## Ag4Cu5Hf3Sc22 [#36]
ML-r2SCAN results
resistivity times mean free path: 40 ×10⁻¹⁶ Ω m²

## CaSc4Se5 [I4/m]
ML-r2SCAN+rVV10 results
resistivity times mean free path: 15 ×10⁻¹⁶ Ω m²

## Rh4ScZn4Zr2 [#12]
ML-r2SCAN results
resistivity times mean free path: 16 ×10⁻¹⁶ Ω m²

## Ru2Sc4Zn [#35]
ML-r2SCAN results
resistivity times mean free path: 22 ×10⁻¹⁶ Ω m²

## As2P3Pr [#11]
ML-r2SCAN results
resistivity times mean free path: 450 ×10⁻¹⁶ Ω m²

## Cr2Mg4Si3 [#12]
ML-r2SCAN results
resistivity times mean free path: 33 ×10⁻¹⁶ Ω m²

## CaCu10Hf3Ti4 [#166]
ML-r2SCAN results
resistivity times mean free path: 22 ×10⁻¹⁶ Ω m²

## B6CrNb2 [#156]
ML-r2SCAN results
resistivity times mean free path: 14 ×10⁻¹⁶ Ω m²

## Ni2Pu [#227]
ML-r2SCAN results
resistivity times mean free path: 25 ×10⁻¹⁶ Ω m²

## Li2Al [Cmcm]
ML-r2SCAN results
resistivity times mean free path: 16 ×10⁻¹⁶ Ω m²

## Sn2YZn9 [#141]
ML-r2SCAN results
resistivity times mean free path: 22 ×10⁻¹⁶ Ω m²

## La3NdSn3 [#11]
ML-r2SCAN results
resistivity times mean free path: 62 ×10⁻¹⁶ Ω m²